# Surrogate-model predictions for real and hypothetical materials (not simulated directly)

formula & functional & remark & unrelaxed work of separation [J/m2] \\
\hline
film of CoMn on HfO2 & ML-r2SCAN meta-GGA & a learned potential made the glass & 2.35 \\
film of Nb3Ba on HfO2 & ML-r2SCAN meta-GGA & a learned potential made the glass & 2.20 \\
film of AuW on HfO2 & ML-r2SCAN meta-GGA & a learned potential made the glass & 1.05 \\
HfW on amorphous HfO2 & ML-r2SCAN meta-GGA & a learned potential made the glass & 3.71 \\
film of crystalline Ir3Os on SiO2 & ML-r2SCAN meta-GGA & a learned potential made the glass & 0.54 \\
film of largely disordered LaY on Al2O3 & ML-r2SCAN meta-GGA & a learned potential made the glass & 4.16 \\
film of GaZn on Al2O3 & ML-r2SCAN meta-GGA & a learned potential made the glass & 0.75 \\
film of crystalline Nb3TiN4 on Al2O3 & ML-r2SCAN meta-GGA & a learned potential made the glass & 1.22 \\
film of crystalline MoZrCu2 on ZrO2 & ML-r2SCAN meta-GGA & a learned potential made the glass & 3.25 \\
film of AgY on SiO2 & ML-r2SCAN meta-GGA & a learned potential made the glass & 2.42 \\
film of BaNi on HfSiO4 & ML-r2SCAN meta-GGA & a learned potential made the glass & 2.03 \\
film of largely disordered Zr3Ba on HfO2, with 4.5 interfacial O atoms per nm² & ML-r2SCAN meta-GGA & a learned potential made the glass & 3.33 \\
crystalline Cr3Nb on amorphous HfSiO4 with 4.5 O/nm² between them & ML-r2SCAN meta-GGA & a learned potential made the glass & 1.69 \\
film of Zr3Ni on Al2O3 & ML-r2SCAN meta-GGA & a learned potential made the glass & 3.48 \\
film of crystalline WN on HfSiO4 & ML-r2SCAN meta-GGA & a learned potential made the glass & 1.38 \\
film of Mo3Sc on ZrO2 & ML-r2SCAN meta-GGA & a learned potential made the glass & 3.87 \\
Ru3Bi on amorphous ZrO2 & ML-r2SCAN meta-GGA & a learned potential made the glass & 0.21 \\
largely disordered LuTi on amorphous Al2O3 & ML-r2SCAN meta-GGA & a learned potential made the glass & 4.68 \\
film of Pt3W on HfSiO4, with 2 interfacial O atoms per nm² & ML-r2SCAN meta-GGA & a learned potential made the glass & 1.29 \\
film of BaLa on Al2O3, with 7 interfacial O atoms per nm² & ML-r2SCAN meta-GGA & a learned potential made the glass & 2.46 \\
film of crystalline Mg3Ti on ZrO2 & ML-r2SCAN meta-GGA & a learned potential made the glass & 2.90 \\
film of crystalline OsPt on HfO2 & ML-r2SCAN meta-GGA & a learned potential made the glass & 1.60 \\
CuBa on amorphous SiO2 & ML-r2SCAN meta-GGA & a learned potential made the glass & 2.31 \\
film of crystalline MoAlC2 on HfO2, with 7 interfacial O atoms per nm² & ML-r2SCAN meta-GGA & a learned potential made the glass & 3.16 \\